Surrogate-model predictions

diamond cubic elemental silicon, lanthanum-arsenic pair (La_Si–As_Si) | ML-estimated HSE06 | binding energy (positive if they attract) (As_Si(+1) + La_Si(-1) → As_Si–La_Si(0)): 1 eV
cubic magnesium monoxide (Fm3̄m, #225), lanthanum-carbon pair (La_Mg–C_O) | surrogate HSE06 | binding energy (positive if they attract) (C_O(0) + La_Mg(+1) → C_O–La_Mg(+1)): 0.35 eV
InP (F-43m), Ge migration by the interstitial mechanism, zinc-blende, charge +4 | surrogate r²SCAN | migration barrier: 1.9 eV
wurtzite zinc monoxide (P6₃mc, #186), potassium-iron pair (Kᵢ–Fe_Zn) | ML-predicted HSE06 | binding energy (positive if they attract) (between neutral defects): 0.13 eV
2H-aluminium nitride, lithium-carbon pair (Liᵢ–C_N) | ML-predicted HSE06 (remark: shallow levels aren't counted) | transition level above valence band (+1/0): 1.08 eV
alpha-quartz silicon(IV) oxide (P3₂21, #154), carbon-zinc pair (Cᵢ–Zn_Si) | ML-predicted HSE06 (remark: shallow levels aren't counted) | transition level above valence band (+2/+1): 0.38 eV
monoclinic zirconium(IV) oxide (P2₁/c, #14), carbon-niobium pair (Cᵢ–Nb_Zr) | estimated HSE06 | binding energy (positive if they attract) (Nb_Zr(+1) + C_i(0) → Nb_Zr–C_i(+1)): 0.62 eV
baddeleyite-type hafnium(IV) oxide, yttrium-manganese pair (Y_Hf–Mn_Hf) | estimated HSE06 | binding energy (positive if they attract) (Mn_Hf(-1) + Y_Hf(-1) → Mn_Hf–Y_Hf(-2)): -0.01 eV
rutile tin(IV) oxide (P4₂/mnm, #136), Geᵢ migration, +4 charge state | surrogate r²SCAN | migration barrier: 0.44 eV
cubic red copper oxide (Pn3̄m, #224), chromium-chlorine pair (Crᵢ–Cl_O) | estimated HSE06 (remark: shallow levels aren't counted) | transition level above valence band (+2/+1): 0.03 eV
tetragonal strontium titanium trioxide (I4/mcm, #140), iron-beryllium pair (Fe_Ti–Be_Ti) | ML-estimated HSE06 (remark: shallow levels aren't counted) | transition level above valence band (+1/0): 0.83 eV
4H-SiC (P63mc), Ti on Si's site next to interstitial Cr | ML-HSE06 (remark: shallow levels aren't counted) | transition level above valence band (+1/0): 2.04 eV
sinoite (disilicon dinitride oxide), magnesium-gallium pair (Mg_Si–Ga_O) | surrogate HSE06 (remark: shallow levels aren't counted) | transition level above valence band (-1/-2): 4.58 eV
diamond-cubic germanium (Fd3̄m, #227), silicon-gold pair (Si_Ge–Au_Ge) | estimated HSE06 | binding energy (positive if they attract) (Au_Ge(-2) + Si_Ge(0) → Au_Ge–Si_Ge(-2)): -0.06 eV
cubic gallium monoarsenide, magnesium-fluorine pair (Mg_Ga–F_As) | ML-predicted HSE06 | binding energy (positive if they attract) (F_As(0) + Mg_Ga(-1) → F_As–Mg_Ga(-1)): 1.15 eV
beta-trisilicon tetranitride, lithium-sodium pair (Liᵢ–Na_Si) | surrogate HSE06 (remark: shallow levels aren't counted) | transition level above valence band (+1/0): 0.41 eV